| formula | space group | case | functional | remark | IP [eV] |
|---|---|---|---|---|---|
| Ta₃O₆N (201) surface | Cm | - | ML-r²SCAN | - | 6.8 |
| MgCa₃O₄ (10-10) surface | P6₃mc | - | ML-r²SCAN | - | 4.1 |
| KBa₂LaF₈ (112) surface | I4/mmm | - | ML-r²SCAN | - | 7.8 |
| Bi₈IrO₁₅ (02-1) surface | P1 | - | ML-r²SCAN | - | 4.7 |
| CdGeO₃ (100) surface | Pnma | - | ML-r²SCAN | - | 7.0 |
| SrVO₃F (110) surface | P2₁/m | - | ML-r²SCAN | - | 6.6 |
| AsTeO₄Br (102) surface | P2₁ | - | ML-r²SCAN+rVV10 | - | 7.2 |
| SrS (011) surface | Pnma | - | ML-r²SCAN+rVV10 | - | 4.4 |
| MgSnP2 | I-42d | (110) surface | ML-r²SCAN+rVV10 | - | 5.7 |
| WTeSe₆ (001) surface | P-1 | - | ML-r²SCAN+U | - | 5.3 |
| Pb₄Cr₆O₁₂Se (110) surface | I-43m | - | ML-r²SCAN+rVV10 | - | 4.5 |
| ZnGa4SnSi3O15 | P21/m | (001) surface | ML-r²SCAN | - | 8.1 |
| Ca2NdNbS6 | P21/c | (100) surface | ML-r²SCAN | 4f levels left out | 6.0 |
| Gd₃Ga₅O₁₂ (0001) surface | P-62c | - | ML-r²SCAN | - | 6.0 |
| CaYCuTe₃ (001) surface | P2₁/m | - | ML-r²SCAN | - | 5.1 |
| Sn4GePI | I-4 | (101) surface | ML-r²SCAN | - | 4.7 |